Learned estimates of DFT results for real and hypothetical materials:

Hg0.4375Mg0.5625Se/In0.5Al0.375Ga0.125As0.875Sb0.125 on In0.75Al0.25As(001) by ML-HSE06 + SOC (remark: this method failed a lab check) -> conduction band offset ΔEc (positive if lower in the first layer) 0.27 eV